These calculated values have been blurred a little, so none is exact.

What does approximate HSE06 give for the acceptor level (0/−1) below Ec of a nearest-neighbor B_Ga–Mn_Ga pair in hexagonal gallium(III) nitride? 1.72 eV.
In this work, the transition level (+1/−1) below Ec for a nearest-neighbor F_i–F_i pair in wurtzite gallium(III) nitride (#186) (remark: the host may rearrange around F_i–F_i(+1)) at the approximate HSE06 level is about 1.3 eV.
The predicted double acceptor level (−1/−2) below Ec for N vacancy in β-Si3N4 (P63/m), using approximate HSE06, is about 0.7 eV.
The approximate HSE06 value of the acceptor level (0/−1) below Ec for B on Ge's site in α-quartz GeO2 (P3121) is 3.1 eV.
The table lists the approximate HSE06 transition level (+3/+1) below Ec for a nearest-neighbor S_O–F_i pair in α-quartz silicon dioxide (remark: S_O–F_i(+3) can rearrange into a lower defect; S_O–F_i(+3) may not be converged; the host may rearrange around S_O–F_i(+3)) as 7.5 eV.
Within approximate HSE06, the triple acceptor level (−2/−3) below Ec for a nearest-neighbor C_O–Ti_Hf pair in monoclinic hafnia (#14) (remark: some electrons of C_O–Ti_Hf(-3) may be the host's own) comes to about 0.27 eV.
The table lists the approximate HSE06 donor ionization energy (+1/0) for a nearest-neighbor V_Si–F_i pair in diamond cubic silicon (#227) as 1.0 eV.
The short answer is that the approximate HSE06 donor ionization energy (+1/0) for a nearest-neighbor La_Hf–Y_Hf pair in baddeleyite-type hafnia (remark: the host may rearrange around La_Hf–Y_Hf(+1); a lower state of La_Hf–Y_Hf(+1) may be missing; the host may rearrange around La_Hf–Y_Hf(0)) is about 5.2 eV.
In this work, the triple acceptor level (−2/−3) below Ec for a nearest-neighbor Ti_Hf–H_i pair in monoclinic HZO (#7, an ordered alloy) at the approximate HSE06 level is about 0.3 eV.
Method: approximate HSE06; property: donor ionization energy (+1/0); structure: a nearest-neighbor C_O–Si_Al pair in corundum (aluminum oxide); value: 4.81 eV.
Modelling Mg on Si's site next to N on C's site in 4H-SiC (P63mc) with approximate HSE06, one finds that the acceptor level (0/−1) below Ec is 2.38 eV.
The approximate HSE06 prediction for the transition level (0/−2) below Ec of Se on As's site next to a vacancy of As in zinc-blende GaAs (F-43m) (remark: the host may rearrange around Se_As–v_As(0); Se_As–v_As(-2) can rearrange into a lower defect; Se_As–v_As can rearrange into a lower defect) is about -0.09 eV.
